Estimates, from a fitted model

# ML-estimated formation enthalpy [eV per atom]; ML-estimated volume per atom [Å³ per atom]; ML-estimated bulk modulus [GPa]; ML-estimated Youngs modulus [gigapascals]
Rb₆MnSO₇: -1.92 20.1 34.7 35.7
Cu₄Yb₃: -0.24 20.7 54 55
Br₆KTa: -1.33 32.8 10.5 12.7
Sn₂Tb₆S₁₁: -1.90 22.6 74 87
TlO₂: -0.57 13.23 146 104
Yb₆SO₁₂: -3.35 12.60 151 168
V₄Ca₂SeO₁₃: -2.48 13.27 60 78
Cd₂SO₅: -1.56 13.20 65 66
MgS₂: -1.17 18.75 68 97
yttrium oxyhydroxide: -2.92 11.12 103 130
Sr(HS)2 [P-3m1]: -1.11 20.3 20.2 26.9
Bi₂Sr: -0.67 33.4 40.4 46.0
V₃NdO₉: -2.73 13.79 72 72
VCoZn₂O₆: -1.89 11.24 125 126
Sb₄Au: -0.01 27.8 56 60
SbIO₅: -0.86 14.86 37.9 65
Ga₄Si₃: -0.03 19.43 74 110
WCa₂BaN₄: -1.14 17.03 84 109
SrSiS₄ [I4₁/amd, No. 141]: -1.29 24.0 38.4 47.0
thallium oxyfluoride: -1.34 13.60 125 90
Au₂Mg: -0.43 17.25 108 75
GdZn12: -0.23 15.82 83 133
GaMnLa: -0.44 22.9 52 69
Al7Si10: -0.02 18.26 85 119